## rhombohedral Pd3Pt2Cu6 in #166
ML-r2SCAN results
N(EF): 0.429 per eV per atom